Values estimated by a neural network for known or invented materials:

Calculations on the (10-10) face of titanium niobium aluminum carbide (TiNb2AlC2) (space group P63/mmc) with ML-r²SCAN yield a specific surface energy of 2.22 J/m².